ML estimates for possibly hypothetical materials (not first-principles results)

Q: What does ML-r²SCAN+rVV10 give for hexagonal La5Ac2Te8 (space group P-6m2)?
A: The formation energy per atom including spin-orbit coupling is -1.81 eV per atom.

Task: estimate the ML-r²SCAN+rVV10 result for monoclinic Y3GeTe2 (space group C2/m).
Answer: formation energy per atom including spin-orbit coupling -1.52 eV per atom

Q: What does ML-r²SCAN give for orthorhombic Au5Ba2Pt (space group Pbam)?
A: The formation energy per atom including spin-orbit coupling is -0.59 eV per atom.

Task: estimate the ML-r²SCAN result for monoclinic Cu3In3TiS6 (space group Pm).
Answer: formation energy per atom including spin-orbit coupling -0.64 eV per atom

Q: What does ML-r²SCAN give for triclinic Cr3Zn6Be2CaN12 (space group P-1)?
A: The formation energy per atom including spin-orbit coupling is -0.54 eV per atom.

Task: estimate the ML-r²SCAN+rVV10 result for AgMgAl2Te4 (space group Fmm2).
Answer: formation energy per atom including spin-orbit coupling -0.48 eV per atom

Task: estimate the ML-r²SCAN result for orthorhombic AuMoNi2Sc2 (space group Pmmm).
Answer: formation energy per atom including spin-orbit coupling -0.37 eV per atom

Q: What does ML-r²SCAN give for orthorhombic SnCd3Y2 (space group Pmm2)?
A: The formation energy per atom including spin-orbit coupling is -0.46 eV per atom.